Estimated by a model fitted to DFT

SnO2 (space group P42/mnm), N migration by the interstitial mechanism, rutile, charge -1 by surrogate r2SCAN -> kinetic barrier to long-range diffusion 1.32 eV
beta-Ga2O3, Na_Ga-V_O pair by surrogate HSE06 -> binding energy for Na_Ga(-2) + v_O(+2) → Na_Ga–v_O(0) 2.47 eV